Surrogate-model predictions for materials that may not exist

6H-SiC(0001) with an erbium arsenide overlayer; ML-r²SCAN; interface energy 2.17 J/m²
amorphous Al66Zr31Si3 oxynitride with 49% N; ML-r²SCAN+rVV10 (remark: a learned potential made the glass); formation energy -2.35 eV/atom
Pd in Al at 450 K; ML-r²SCAN; free energy of segregation to grain boundaries -0.39 eV
amorphous aluminum boron zirconium silicon oxynitride (Al₀.₆₃B₀.₁₈Zr₀.₁₁Si₀.₀₈O₀.₇₉₈N₀.₅₃₂); ML-r²SCAN with HSE06's shift (remark: a learned potential made the glass; this method failed a lab check); predicted Tauc gap 4.14 eV
TlYTeO₆ in No. 150; an ML model of an optimally tuned hybrid with spin-orbit coupling; predicted band gap 3.76 eV
Cs₂RbCeO₅ in No. 71; ML-HSE; predicted band gap 2.89 eV
Mn4Si4B4MoN in P2/m, (001) surface; ML-r²SCAN; work function 4.77 eV
germanium(001) with a Be₅Au overlayer; ML-r²SCAN with HSE06 band edges (remark: this method failed a lab check); electron barrier 0.64 eV
Ca23Sr8CdO32 in P4/mmm; ML-r²SCAN0; formation energy -3.06 eV per atom
LiVSn₅O₈F₂ in No. 4; ML-r²SCAN+U; shear modulus 25.1 GPa
P63/mmc WB2(0001) on R3m CsGeI3(11-20), fit 2; ML-r²SCAN+rVV10 with HSE06 band edges (remark: this method failed a lab check); electron barrier 1.04 eV
bismuth orthoniobate in No. 141; ML-r²SCAN+rVV10; bulk modulus 116 GPa
indium arsenide/In₀.₃₁₂₅Al₀.₆₈₇₅As₀.₄₃₇₅Sb₀.₅₆₂₅ heterojunction on a (001) InAs substrate; ML-HSE06 + spin-orbit coupling (remark: this method failed a lab check); hole barrier from the first layer into the second -0.13 eV
C6Cu4I2 in P21/c; ML-r²SCAN+rVV10; hole mass 1.26 m_e
CsPrGeTe₂S₂ in No. 10, temperature: 300; ML-r²SCAN+rVV10; mean lattice thermal conductivity with one isotope of each element at 300 K by the Boltzmann equation in r2SCAN 0.66 W/(m K)
RbNaDy2O4 in P-43m; ML-r²SCAN; mean electron effective mass 0.53 electron masses
Al₂AsSCl in No. 25; ML-r²SCAN+rVV10; formation energy -1.09 eV per atom
Cs₂Sm₁₀Bi₃SbTe₁₆S₆ in No. 2, (001) slab, from the bulk band edges; ML-r²SCAN+rVV10 (remark: 4f levels left out); ionization potential 3.59 eV
a-SiO₂/a-HfO₂ (oxide layer: 50% Ag + 50% Gd); ML-r²SCAN (remark: a learned potential made the glass; this method failed a lab check; the HfO2 is largely crystalline); threshold shift -0.844 V
amorphous Ti0.8Si0.2O2 on SiGe; ML-r²SCAN with hybrid band edges (remark: a learned potential made the glass; this method failed a lab check); electron barrier 0.74 eV
Fm-3m MnSe(100) on I-42d AgGaSe2(101); ML-r²SCAN+rVV10 with HSE06 band edges; valence offset (film less substrate) 0.52 eV
a-La₀.₅₅Ti₀.₃₅W₀.₁O₁.₈₂; ML-r²SCAN (remark: a learned potential made the glass); static dielectric constant 23.1
Zn₀.₉₃₇₅Mg₀.₀₆₂₅S₀.₁₂₅Se₀.₈₇₅/gallium phosphide heterojunction on a (001) Si₀.₅Ge₀.₅ substrate; ML-HSE06 + spin-orbit coupling (remark: this method failed a lab check); electron barrier from the first layer into the second -0.02 eV
silver sulfoiodide in No. 146; ML-r²SCAN; mean electron effective mass 0.213 electron masses
Al3Ga4CoSiIr4 in F-43m; ML-r²SCAN; shear modulus 56 GPa
Ba₂Sb₂Ir₂S₉ in No. 12; ML-r²SCAN+rVV10; mean lattice thermal conductivity with one isotope of each element at 300 K by the Boltzmann equation in r2SCAN 2.64 W/(m K)
amorphous Hf0.5Mg0.5O0.91N0.39 on monolayer WS2; ML-r²SCAN with hybrid band edges (remark: a learned potential made the glass; this method failed a lab check); electron barrier 2.26 eV
RbNb(PO₄)₂ in No. 12, (101) slab, from the bulk band edges; ML-r²SCAN; ionization potential 8.02 eV
Lu₂Re₄As₆PtAu₂ in No. 63; ML-r²SCAN; formation energy -0.43 eV per atom
ZnTe/GaAs0.0625Sb0.9375 on GaAs(001); ML-HSE06 + spin-orbit coupling (remark: this method failed a lab check); electron barrier from the first layer into the second -0.40 eV
Ta₄ON in No. 12; ML-r²SCAN; resistivity at 300 K 27.9 μΩ cm
Li₈N₂Se in No. 109, substitutional Mn on the Li site (Mn_Li); ML-HSE (remark: further charges may be stable); transition level above valence band (+1/0) 2.16 eV